Learned estimates of DFT results for possibly hypothetical materials (not calculations).

When SrHfTaAl9Pd8 (space group No. 11) is calculated with ML-DFT (r2SCAN), the reflectance (550 nm) is 56.0 %.
When Cu6Au5F (space group No. 160) is calculated with ML-DFT (r2SCAN), the reflectance (550 nm) is 57.4 %.
When Ba2RhCu (space group Amm2) is calculated with ML-DFT (r2SCAN), the reflectance (550 nm) is 47.6 %.
When GdHg2Sn (space group Fm-3m) is calculated with ML-DFT (r2SCAN), the reflectance (550 nm) is 67.8 %.
We ran ML-r²SCAN+rVV10 on LiTlTeSe3 (space group No. 63) and found that its reflectance (550 nm) is 55.5 %.
When Sc4Al2Cu2RuPt (space group No. 216) is calculated with ML-DFT (r2SCAN), the reflectance (550 nm) is 48.8 %.
When MgPd4CoSb (space group No. 123) is calculated with ML-DFT (r2SCAN), the reflectance (550 nm) is 60.9 %.
We ran ML-DFT (r2SCAN) on Hf3Zr3Ti2C4Se2S2 (space group No. 38) and found that its reflectance (550 nm) is 42.8 %.
We ran ML-DFT (r2SCAN) on Ba2Mn3Al (space group No. 166) and found that its reflectance (550 nm) is 48.7 %.
We ran ML-DFT (r2SCAN) on SnCu2Ag (space group No. 65) and found that its reflectance (550 nm) is 67.6 %.
When LaMn2RhC (space group P4/mmm) is calculated with ML-DFT (r2SCAN), the reflectance (550 nm) is 48.5 %.
We ran ML-DFT (r2SCAN) on Rh2B (space group Fdd2) and found that its reflectance (550 nm) is 57.8 %.
We ran ML-DFT (r2SCAN) on SrRhBi2 (space group No. 63) and found that its reflectance (550 nm) is 45.9 %.
We ran ML-DFT (r2SCAN) on MgAl2 (space group No. 227) and found that its reflectance (550 nm) is 86.0 %.
When Ba5Al5P (space group No. 187) is calculated with ML-DFT (r2SCAN), the reflectance (550 nm) is 47.8 %.
When LaCoAl (space group No. 12) is calculated with ML-DFT (r2SCAN), the reflectance (550 nm) is 49.8 %.
We ran ML-DFT (r2SCAN) on HoIn (space group No. 221) and found that its reflectance (550 nm) is 62.5 %.
When Mg2CuAu4Ga (space group R-3m) is calculated with ML-DFT (r2SCAN), the reflectance (550 nm) is 74.7 %.
We ran ML-DFT (r2SCAN) on Pr3Zn2 (space group No. 127) and found that its reflectance (550 nm) is 57.9 %.
We ran ML-DFT (r2SCAN) on LaAgCu3 (space group No. 63) and found that its reflectance (550 nm) is 55.4 %.
We ran ML-DFT (r2SCAN) on ScTiCN (space group No. 6) and found that its reflectance (550 nm) is 39.8 %.
We ran ML-DFT (r2SCAN) on Ni3Rh2Al2 (space group No. 166) and found that its reflectance (550 nm) is 59.4 %.
We ran ML-DFT (r2SCAN) on Eu2Bi (space group Pnma) and found that its reflectance (550 nm) is 36.9 %.
We ran ML-DFT (r2SCAN) on La2Ti4Mn4GaRh (space group No. 166) and found that its reflectance (550 nm) is 54.3 %.